Estimates, from a fitted model

# ML-estimated Debye temperature Θ_D [kelvin]; ML-estimated modulus of rigidity [gigapascals]; ML-estimated bulk modulus B [GPa]; ML-estimated Young's modulus E [gigapascals]; ML-estimated formation enthalpy [eV/atom]
LaNi₂B₂C₀.₉O₀.₁, 480 71 170 180 -0.53
Pb1.43Ge0.57Pd, 160 21.4 80 62 -0.27
Ir₂SnInBe₂, 320 78 160 200 -0.38
Pd₄TmC₂, 260 48.3 160 130 -0.36
Co₃Zr₄O₄, 460 97 190 250 -2.0
MoNb₆, 280 39.5 180 110 -0.05
NiSb₀.₇₈Ge₀.₂₂S, 320 49.7 100 130 -0.39
Ni₅Ge, 410 76 190 210 -0.20
Bi₂Te₁.₃₆S₁.₆₄, 180 19.1 41 48 -0.25
P2₁/c BaF₂P₃, 290 21.1 34 51 -1.9
CdS₀.₈₅Se₀.₁₅, 210 17.8 60 48 -0.77
Hf₅Se₃, 260 51 79 130 -1.1
PdTa₄S₈, 260 43.7 90 110 -1.1
BaCl₀.₀₄I₁.₉₆, 140 10.3 21 26 -2.1
PdInPr, 200 27.4 80 74 -0.8
Ga₃Zr₅, 340 63 110 160 -0.59
SmSb₀.₆As₀.₄Te, 230 35.7 66 90 -1.3
Ir₂BaS₂, 200 28.1 79 73 -0.9
Dy5Ga4Pd2, 260 38.0 80 100 -0.8
RbFeBr4, 120 5.2 12 14 -1.2
Ba2Sb2Se5, 190 17.8 33 44 -1.2
I-43d Ta₃Bi₄Er₃, 180 36.4 90 90 -0.48
Cr₂SiN, 660 123 200 300 -0.49
MoTe1.72Se0.28, 210 29.4 42 72 -0.38
Gd₂Sb₃TeSe, 210 31.1 61 77 -1.2
MgNi, 400 39.9 90 100 -0.15
Mo₂CeGe₂N, 360 85 160 210 -0.70
Zr₂Mg₃Sr₃As₃F₁₁, 370 37.9 62 90 -3.2
WCdTa, 280 83 170 220 0.06
Dy5Ru2Ge7, 290 54 100 140 -0.80
Re3Pt, 410 196 360 490 -0.20
NiCdEu, 200 24.6 52 65 -0.31